Estimates, from a fitted model

For each compound: ML-estimated elastic constant C44 [GPa]; ML-estimated volume per atom [Å³/atom]
K0.9Cu0.1, 2.41 62.9
YMgO₃, 89 11.53
Cu₀.₁Ag₀.₉Cl, 6.0 21.6
trigonal Gd₁.₉₇Dy₀.₀₃SeO₂ (P3̄m1), 69 17.95
NdP₀.₉₉As₀.₀₁O₄, 59 12.14
Au₀.₉₈Fe₀.₀₂, 40.6 16.94
Eu₃.₉₁Sc₀.₀₉I₆O, 11.1 34.9
cerium dodecaboride (CeB₁₂), 191 8.24
TbVS₄, 23.9 21.8
Rb₀.₈Cs₀.₂CdF₃, 20.6 17.17
Pd₀.₉₉Ge₀.₀₁, 74 14.87
BaBrCl, 13.6 31.3
Zn₅In₆Se₁₄, 17.6 25.8
Tb₂Ti₂SiO₉, 69 11.80
SrMnTeS₆, 17.9 23.7
SrSi₃O₇, 56 12.25